Compound, Symmetry, Method, Shear modulus [GPa]
rhombohedral Y15Hf7Al13C28 (yttrium hafnium aluminum carbide), "R3, No. 146", ML-r2SCAN meta-GGA, 114